Note: every value here is a machine-learned estimate of the named method's result; none was calculated or measured. Some random noise has been added.

Question: For the complex formed by the C interstitial and interstitial O in α-SnO, what is the E_bind (neutral pair from neutral constituents, positive means attraction) in estimated HSE06 hybrid DFT? Answer: 0.74 eV.
With the estimated HSE06 hybrid DFT functional, the binding energy (positive if they attract) (between neutral defects) for the complex formed by substitutional Sn and substitutional Fe in diamond cubic Si works out to 0.3 eV.
With estimated r2SCAN meta-GGA, the dopant segregation energy (positive if the dopant prefers the semiconductor interior to every interface site) for the a-HfO₂/Si(100) heterointerface hosting antimony substituting for Si (remark: an idealized interface; a learned potential made the glass) is -0.6 eV.
Method: estimated r2SCAN meta-GGA; property: relaxed work of adhesion; structure: the CuAu(101)-on-rock salt-type TaN(110) interface carrying a sheet density of 1.2e15 oxygen atoms per cm² (remark: not checked against measurements); value: 0.07 J m⁻².
Modelling gold at a substitutional site paired with interstitial titanium in Si with estimated HSE06 hybrid DFT, one finds that the pair binding energy for neutral pair from neutral constituents (> 0 is attractive) is 1.8 eV.
What does estimated r2SCAN meta-GGA give for the interfacial work of separation (both surfaces relaxed, impurity retained by the one that binds it more strongly) of a film of Ta(110) on MoN(101̄0) with 3.1e14 atoms/cm² of hydrogen at the interface (remark: not checked against measurements)? 3.3 J m⁻².
If you need the segregation energy (dopant energy at the best interface site minus that inside the semiconductor) for the copper interstitial at the interface of Si(100) with an overlayer of a-Al₀.₆Si₀.₄O₁.₇ (remark: an idealized interface; a learned potential made the glass), estimated r2SCAN meta-GGA gives 0.1 eV.
For the Sb(0001)/TiSi(210) junction incorporating nitrogen at an areal density of 11.0 nm^-2 (remark: this method has passed no lab check, and failed one on pairs that react), we find the estimated r2SCAN+rVV10 work of separation (relaxed, with the impurity staying on whichever surface gives the lower energy) to be about 0.53 J m⁻².
Note on the Sr–B complex ($\mathrm{Sr_{Ge}}$–$\mathrm{B_{i}}$) in zincblende SiGe (an ordered alloy): binding energy (positive if they attract) (between neutral defects) with estimated HSE06 hybrid DFT is 3.5 eV.
We consider Hf-terminated SrHfO₃(101) coated with Mo(110), with carbon at an areal density of 12.1 nm^-2 at the boundary (remark: not checked against measurements), for which the estimated r2SCAN meta-GGA relaxed work of separation (cost per unit area of detaching the film, with the impurity on the more favourable face) is about 0.2 J m⁻².
Applied to an interstitial chromium atom at the boundary between Si(111) and a film of Ir₂Si (remark: an idealized interface), estimated r2SCAN meta-GGA gives the dopant segregation energy (best interface site relative to the semiconductor interior, negative if the interface is preferred) as -1.67 eV.
Going by estimated r2SCAN+rVV10, the relaxed work of separation (cost per unit area of detaching the film, with the impurity on the more favourable face) for a film of Al₃Sc(111) on TiSi(001) with carbon impurities at 1.3e15 cm⁻² at the interface (remark: this method has passed no lab check, and failed one on pairs that react) should be about 2.12 J m⁻².
Within estimated r2SCAN meta-GGA, the relaxed separation work for the Ag(111)/Zr-terminated ZrB₂(0001) interface after the addition of sulfur at a dose of 8.2e14 cm^-2 (remark: not checked against measurements) comes to 0.7 J m⁻².
If you need the segregation energy (negative when the best interface site is more stable than a site inside the semiconductor) for the phosphorus-on-Si substitution at the interface that Si(111) forms with V₃Ge (remark: an idealized interface), estimated r2SCAN meta-GGA gives about -1.17 eV.
Based on estimated r2SCAN meta-GGA, the relaxed work of separation (impurity left on the energetically preferred surface) for the TiAl(101)-on-TaB(111) interface carrying a sheet density of 9.2e14 phosphorus atoms per cm² (remark: not checked against measurements) is estimated at 2.2 J m⁻².
In the case of a substitutional nitrogen atom placed at the ScRu-on-Si(111) interface (remark: an idealized interface), the segregation energy per dopant atom from estimated r2SCAN meta-GGA is -2.79 eV.
Based on estimated HSE06 hybrid DFT, the association energy (energy cost of separating the pair) for neutral pair from neutral constituents for the B_i-In_Si associate in zincblende SiGe (chemically ordered alloy) is estimated at 1.31 eV.
For fluorine on the S sublattice in the first coordination shell of arsenic occupying one S site in ML WS₂, the estimated HSE06 hybrid DFT defect-pair binding energy (all species neutral, positive for attraction) is 1.7 eV.
